Machine-learning estimates, not calculations

According to ML-r²SCAN+rVV10, NiAl(110) on RuB2(210) (ruthenium diboride structure) (remark: this method has passed no lab check, and failed one on pairs that react) has a work of separation (WoS) of 3.2 J/m^2.

At the ML-r²SCAN+rVV10 level, a TaN(101̄0) (P6̄m2)/Sc₂C(011̄1) (P3̄m1) junction shows a work of interfacial separation of 2.6 J/m^2.

At the ML-r²SCAN+rVV10 level, Cu(001) on La2SiO5(100) (X1 oxyorthosilicate structure) (remark: this method failed a lab check: a work of adhesion's change between two substrates) shows a work of separation (WoS) of 1.1 J/m^2.

According to ML-r²SCAN+rVV10, P-6m2 MoP(0001) on P42/mnm MgH2(100) (remark: this method failed a lab check: work of separation) has a work of interfacial separation of 2.3 J/m^2.

At the ML-r²SCAN+rVV10 level, an AuZn(100) (Pm3̄m)/PrMg₂(100) (Fd3̄m) junction shows a work of interfacial separation of 2.8 J/m^2.

According to ML-r²SCAN+rVV10, Pnma CsPbBr3(010) on P-3m1 SrZn2As2(10-11) has a work of interfacial separation of 0.5 J/m^2.

According to ML-r²SCAN+rVV10, a Pd₂Si(112̄1) (P6̄2m)/Li₂CN₂(101) (I4/mmm) junction (remark: this method failed a lab check: work of separation) has a work of interfacial separation of 0.8 J/m^2.

According to ML-r²SCAN+rVV10, a Cu₂SnTe₃(101) (Imm2)/DyH₂(111) (Fm3̄m) junction has a work of interfacial separation of 1.3 J/m^2.

At the ML-r²SCAN+rVV10 level, a MnAl(201) (P4/mmm)/As(0001) (R3̄m) junction shows a work of interfacial separation of 1.4 J/m^2.

According to ML-r²SCAN+rVV10, P4/mcc TaTe4(110) on Pnma GdGaO3(001) (remark: this method failed a lab check: work of separation) has a work of interfacial separation of 0.4 J/m^2.

According to ML-r²SCAN+rVV10, a TaSe₃(001) (P2₁/m)/GaGeTe(0001) (R3̄m) junction (remark: this method failed a lab check: work of separation) has a work of interfacial separation of 0.3 J/m^2.

According to ML-r²SCAN+rVV10, P63/mmc V2AlC(10-10) on P42/mnm TiO2(110) (remark: this method failed a lab check: work of separation) has a work of interfacial separation of 1.6 J/m^2.

At the ML-r²SCAN+rVV10 level, a Ti₂AlN(0001) (P6₃/mmc)/Bi₄Se₃(0001) (R3̄m) junction shows a work of interfacial separation of 2.9 J/m^2.

At the ML-r²SCAN+rVV10 level, Ca(111) on MoB(112) (α-MoB structure) (remark: this method has passed no lab check, and failed one on pairs that react) shows a work of separation (WoS) of 2.7 J/m^2.

At the ML-r²SCAN+rVV10 level, a CoSi₂(110) (Fm3̄m)/Zr₂Si(101) (I4/mcm) junction shows a work of interfacial separation of 3.5 J/m^2.

At the ML-r²SCAN+rVV10 level, a LaSe(100) (Fm3̄m)/ZrSi₂(021) (Cmcm) junction shows a work of interfacial separation of 1.5 J/m^2.